Surrogate-model predictions

According to surrogate r2SCAN+rVV10, the ZnO2H2(001)/ScBO3(10-14) interface has a work of separation of 1.41 J/m².
According to surrogate r2SCAN+rVV10, the ZrSiS(001)/Ir2P(111) interface has a work of separation of 1.59 J/m².